Compound & Theory & Remark & Valence band discontinuity ΔE$_v$ (positive if higher in the first layer) [eV] \\
\hline
ZnO–In$_{0.25}$Al$_{0.125}$Ga$_{0.625}$N heterointerface, coherently strained to (0001)-oriented GaN & ML-HSE06 with spin–orbit coupling & this method failed a lab check & -0.06 \\
GaAs$_{1-x}$Sb$_x$ (x = 0.875)–InP heterointerface, coherently strained to (001)-oriented GaSb & ML-HSE06 with spin–orbit coupling & this method failed a lab check & 0.77 \\
In$_x$Ga$_{1-x}$As (x = 0.3125)–In$_{0.1875}$Al$_{0.0625}$Ga$_{0.75}$As$_{0.75}$Sb$_{0.25}$ heterointerface, coherently strained to (001)-oriented In$_{0.25}$Al$_{0.75}$As & ML-HSE06 with spin–orbit coupling & this method failed a lab check & -0.27 \\
In$_{0.25}$Al$_{0.4375}$Ga$_{0.3125}$N–In$_x$Al$_{1-x}$N (x = 0.125) heterointerface, coherently strained to (0001)-oriented AlN & ML-HSE06 with spin–orbit coupling & this method failed a lab check & 0.53 \\
Hg$_{0.5625}$Mg$_{0.4375}$S$_{0.5625}$Te$_{0.4375}$–Ge$_{1-x}$Sn$_x$ (x = 0.0625) heterointerface, coherently strained to (110)-oriented GaAs & ML-HSE06 with spin–orbit coupling & this method failed a lab check & -0.81 \\
Hg$_x$Zn$_{1-x}$S (x = 0.3125)–Si$_{1-x}$Ge$_x$ (x = 0.8125) heterointerface, coherently strained to (110)-oriented Ge & ML-HSE06 with spin–orbit coupling & this method failed a lab check & -1.53 \\
In$_{0.125}$Al$_{0.3125}$Ga$_{0.5625}$As–Hg$_{0.125}$Zn$_{0.5}$Cd$_{0.375}$S heterointerface, coherently strained to (001)-oriented GaAs & ML-HSE06 with spin–orbit coupling & this method failed a lab check & 1.24 \\
In$_x$Ga$_{1-x}$As (x = 0.375)–MgSe$_{1-x}$Te$_x$ (x = 0.75) heterointerface, coherently strained to (110)-oriented Zn$_{0.9375}$Mg$_{0.0625}$Te & ML-HSE06 with spin–orbit coupling & this method failed a lab check & 0.92 \\
GaP–GaP heterointerface, coherently strained to (110)-oriented GaP & ML-HSE06 with spin–orbit coupling & this method failed a lab check & 0.00 \\
AlAs$_{1-x}$P$_x$ (x = 0.5625)–ZnS$_{1-x}$Se$_x$ (x = 0.625) heterointerface, coherently strained to (110)-oriented Ge & ML-HSE06 with spin–orbit coupling & this method failed a lab check & 0.49 \\
Zn$_x$Cd$_{1-x}$Se (x = 0.5625)–InAs$_{1-x}$P$_x$ (x = 0.6875) heterointerface, coherently strained to (001)-oriented InP & ML-HSE06 with spin–orbit coupling & this method failed a lab check & -0.56 \\
Si$_{1-x}$Ge$_x$ (x = 0.9375)–In$_x$Ga$_{1-x}$P (x = 0.25) heterointerface, coherently strained to (001)-oriented Si$_{0.25}$Ge$_{0.75}$ & ML-HSE06 with spin–orbit coupling & this method failed a lab check & 0.92 \\
In$_{0.8125}$Ga$_{0.1875}$As$_{0.6875}$P$_{0.3125}$–Al$_{0.125}$Ga$_{0.875}$As$_{0.5}$Sb$_{0.5}$ heterointerface, coherently strained to (001)-oriented GaAs & ML-HSE06 with spin–orbit coupling & this method failed a lab check & -0.46 \\
Al$_{0.625}$Ga$_{0.375}$As$_{0.0625}$Sb$_{0.9375}$–Al$_x$Ga$_{1-x}$Sb (x = 0.5) heterointerface, coherently strained to (110)-oriented GaSb & ML-HSE06 with spin–orbit coupling & this method failed a lab check & -0.09 \\
Zn$_x$Cd$_{1-x}$Se (x = 0.3125)–CdS heterointerface, coherently strained to (001)-oriented GaSb & ML-HSE06 with spin–orbit coupling & this method failed a lab check & 0.44 \\
Al$_x$Ga$_{1-x}$As (x = 0.6875)–In$_{0.75}$Al$_{0.25}$As$_{0.75}$P$_{0.25}$ heterointerface, coherently strained to (110)-oriented GaAs & ML-HSE06 with spin–orbit coupling & this method failed a lab check & -0.42 \\
In$_x$Ga$_{1-x}$Sb (x = 0.5625)–In$_{0.8125}$Al$_{0.1875}$As$_{0.3125}$Sb$_{0.6875}$ heterointerface, coherently strained to (001)-oriented GaSb & ML-HSE06 with spin–orbit coupling & this method failed a lab check & 0.25 \\
ZnTe/Ge on In0.232Ga0.768As(001) & ML-HSE06 with spin–orbit coupling & this method failed a lab check & -0.41 \\
ZnTe–In$_{0.8125}$Al$_{0.1875}$As$_{0.8125}$P$_{0.1875}$ heterointerface, coherently strained to (001)-oriented InAs & ML-HSE06 with spin–orbit coupling & this method failed a lab check & 0.01 \\
AlP$_{1-x}$Sb$_x$ (x = 0.5)–Al$_{0.6875}$Ga$_{0.3125}$As$_{0.625}$Sb$_{0.375}$ heterointerface, coherently strained to (001)-oriented InAs & ML-HSE06 with spin–orbit coupling & this method failed a lab check & -0.17 \\
ZnSe–Si$_{1-x}$Ge$_x$ (x = 0.03125) heterointerface, coherently strained to (110)-oriented ZnS & ML-HSE06 with spin–orbit coupling & this method failed a lab check & -0.68 \\
AlAs$_{1-x}$Sb$_x$ (x = 0.5625)–Al$_{0.5625}$Ga$_{0.4375}$As$_{0.4375}$Sb$_{0.5625}$ heterointerface, coherently strained to (001)-oriented In$_{0.125}$Al$_{0.875}$As & ML-HSE06 with spin–orbit coupling & this method failed a lab check & -0.21 \\
In$_{0.5}$Ga$_{0.5}$As$_{0.9375}$P$_{0.0625}$–AlAs$_{1-x}$Sb$_x$ (x = 0.4375) heterointerface, coherently strained to (110)-oriented InP & ML-HSE06 with spin–orbit coupling & this method failed a lab check & 0.06 \\
In$_x$Al$_{1-x}$N (x = 0.25)–In$_x$Ga$_{1-x}$N (x = 0.0625) heterointerface, coherently strained to (10$\bar{1}$0)-oriented Al$_{0.1875}$Ga$_{0.8125}$N & ML-HSE06 with spin–orbit coupling & this method failed a lab check & -0.29 \\